formula	symmetry	system	functional	remark	result
CaCd₂Sb₂(0001)/ZrO₂(100) (P4₂/mnm)	-	-	ML-r2SCAN+rVV10 with HSE06 band edges	-	valence offset (film less substrate) 4.6 eV
lanthanum disilicate	P2₁/c, monoclinic	nickel interstitial (Niᵢ)	an ML model of the study of a defect (r2SCAN, against HSE06's band edges)	further charges may be stable	defect's formation energy in mid-gap, under the growth that favours it 2.4 eV
GaIrSe3	Pnma	N on Se's site, in the growth that favours it most	ML-r2SCAN with HSE06 band edges	further charges may be stable	formation energy with Fermi level in mid gap 2.4 eV
(011̄2) Mg1 Si5 surface	P3, trigonal	-	ML-r2SCAN	-	work function 4.4 eV
(112̄0) Ag1 As1 Ca1 surface	P6₃/mmc, hexagonal	-	an ML model of the study of adsorption in HSE06 (starting from r2SCAN's structures)	-	adsorption energy of H by HSE06 0.2 eV
ordered Zn₀.₂₅Cd₀.₇₅Te	I4̄2m, tetragonal	tellurium on the zinc site (TeZn)	ML-r2SCAN+rVV10 with HSE06 band edges	further charges may be stable	transition level above valence band (+1/0) 0.4 eV
Mo3La on amorphous Al2O3	-	-	ML-r2SCAN	a learned potential made the glass; this method failed a lab check	effective work function 3.4 eV
non-crystalline Fe₆₀Zr₃₄Co₆	-	-	ML-r2SCAN	a learned potential made the glass	density 7.3 g/cm³